Output of a DFT surrogate (not first-principles results)

With ML-r²SCAN, we obtain for triclinic Ir3NiPt2Rh2Sc in P1 an elastic constant (C12) of 201 GPa. With ML-r²SCAN, we obtain for monoclinic Ag6Cu6GaGeSb2 in Cm an elastic constant (C12) of 80 GPa. With ML-r²SCAN, we obtain for hexagonal Ni9Rh7Sc5 in P-6 an elastic constant (C12) of 134 GPa. With ML-r²SCAN, we obtain for cubic PdTa3 in Pm-3n an elastic constant (C12) of 120 GPa. With ML-r²SCAN, we obtain for orthorhombic GeTi4Y in Cmmm an elastic constant (C12) of 70 GPa. Calculations on tetragonal CrIn6N2Sn in P4/mmm with ML-r²SCAN yield an elastic constant (C12) of 47 GPa. With ML-r²SCAN, we obtain for hexagonal As2LaMgPd2 in P-6m2 an elastic constant (C12) of 98 GPa. With ML-r²SCAN, we obtain for monoclinic IrNi3O6Zn in C2/c an elastic constant (C12) of 139 GPa. Calculations on orthorhombic Cu2NbZr2 in Immm with ML-r²SCAN yield an elastic constant (C12) of 117 GPa. Calculations on cubic Ge6Ir7Mg4 in Im-3m with ML-r²SCAN yield an elastic constant (C12) of 119 GPa. Calculations on cubic La3Rh3Sb4 in I-43d with ML-r2SCAN+rVV10 yield an elastic constant (C12) of 74 GPa. Calculations on tetragonal Be6Co3Fe2Ni5 in P4/mmm with ML-r²SCAN yield an elastic constant (C12) of 110 GPa. With ML-r²SCAN, we obtain for tetragonal Ir5Ru4Sb in P4/mmm an elastic constant (C12) of 148 GPa. Calculations on C16H22Ce2S14P4 in I4/mmm with ML-r2SCAN+rVV10 yield an elastic constant (C12) of 12 GPa. With ML-r2SCAN+rVV10, we obtain for trigonal Br6NaSrY in P-31c an elastic constant (C12) of 16 GPa. With ML-r²SCAN, we obtain for hexagonal CrFe4S8 in P6_3/mmc an elastic constant (C12) of 29 GPa. Calculations on orthorhombic BaGaGeLa in Amm2 with ML-r²SCAN yield an elastic constant (C12) of 28 GPa. Calculations on cubic Ag6Sr3Ta2V4Zn12 in I23 with ML-r²SCAN yield an elastic constant (C12) of 57 GPa. With ML-r2SCAN+rVV10, we obtain for C6H8FeN8O2Te2 in C2/c an elastic constant (C12) of 14 GPa. Calculations on orthorhombic Al3SnSr4 in Pmm2 with ML-r²SCAN yield an elastic constant (C12) of 18 GPa. With ML-r²SCAN, we obtain for hexagonal InNdPt in P-62m an elastic constant (C12) of 78 GPa. With ML-r2SCAN+rVV10, we obtain for rhombohedral As3C12N4Sn9 in R-3m an elastic constant (C12) of 51 GPa. Calculations on tetragonal MnSb2Se4 in I-4 with ML-r2SCAN+rVV10 yield an elastic constant (C12) of 17 GPa. Calculations on orthorhombic B8Ba4Rh7Ru7Si8 in Cmcm with ML-r²SCAN yield an elastic constant (C12) of 99 GPa. With ML-r²SCAN, we obtain for hexagonal B2C2Ti2W in P-6m2 an elastic constant (C12) of 158 GPa. Calculations on AgMn3(GeO3)4 in R32 with ML-r2SCAN+U yield an elastic constant (C12) of 128 GPa. With ML-r²SCAN, we obtain for Y2Mn3Si in C2/m an elastic constant (C12) of 30 GPa. With ML-r²SCAN, we obtain for orthorhombic yttrium indium oxide an elastic constant (C12) of 132 GPa. Calculations on LiTh5GaSb9 in Pm with ML-r²SCAN yield an elastic constant (C12) of 47 GPa. Calculations on tetragonal O4Zr3 in I-4m2 with ML-r²SCAN yield an elastic constant (C12) of 120 GPa. Calculations on monoclinic Dy3GaTe2 in C2/m with ML-r²SCAN yield an elastic constant (C12) of 30 GPa. Calculations on tetragonal FeIrScSi2 in I-4m2 with ML-r²SCAN yield an elastic constant (C12) of 124 GPa.